Surrogate-model predictions

ML-estimated r2SCAN+rVV10 gives P6₂22 CrSi₂(101̄0)/Pn3̄m Cu₂O(110) a work of separation W_sep of 3.1 J/m^2.